Approximate values from a learned model for materials that may not exist (not calculations).

tetragonal SnO₂(110) covered by 2H-AgAlO₂(10-10), lattice match 2 by ML-r2SCAN+rVV10 with HSE06 band edges => band offset VBM(film) − VBM(substrate) 1.82 eV